Output of a DFT surrogate for possibly hypothetical materials:

Calculations on cubic FeCo(110)/Li2CuO2(001) [Immm] with ML-r²SCAN+rVV10 with HSE06 band edges (remark: this method failed a lab check) yield an electron barrier of 1.75 eV.